Output of a DFT surrogate for possibly hypothetical materials:

crystal	symmetry	functional	predicted band gap [eV]
BaBiInRaTe6	P1	ML-HSE06	0.99